Machine-learning estimates, not calculations

Calculations on Ga on Si's site next to a vacancy of Si in sinoite (Si2N2O) with ML-predicted HSE06 (remark: shallow levels aren't counted) yield a +1/0 thermodynamic level (from VBM) of 0.86 eV.

Calculations on a nearest-neighbor pair of a sodium interstitial and a fluorine atom occupying an arsenic site in zinc-blende GaAs with ML-HSE06 (remark: shallow levels aren't counted) yield a transition level above valence band (+3/+1) of 0.28 eV.

With estimated HSE06, we obtain for the Be_i defect directly beside substitutional Ta on the Ga site in wurtzite GaN a Fermi-level-dependent binding energy at the valence band's top of -1.7 eV.

With ML-HSE06, we obtain for substitutional fluorine on the oxygen sublattice next to tungsten in place of one lanthanum atom in hexagonal La2O3 a binding energy with pair and constituents neutral of 0.86 eV.